# Properties predicted by machine learning

| compound | space group | method | mean electron effective mass [electron masses] |
|---|---|---|---|
| Sc₂FeCu₃HgO₈ | P2₁ | ML-r2SCAN+U | 3 |
| InGaUCl₆ | C2/m | ML-r2SCAN+U+rVV10 | 21 |
| KBi₂TiCl₆ | P1̄ | ML-r2SCAN+U+rVV10 | 1.8 |
| MgGaAlS₄ | I4̄ | ML-r2SCAN | 0.4 |
| RbAgCd3S4 | P21 | ML-r2SCAN+rVV10 | 0.23 |
| Ge₃Sb₄O₁₂ | I4̄3d | ML-r2SCAN | 1.9 |
| C7H8GdIN2O | P-1 | ML-r2SCAN+rVV10 | 11 |
| Na₂Y₄Cu₄Se₉ | C2/m | ML-r2SCAN | 0.6 |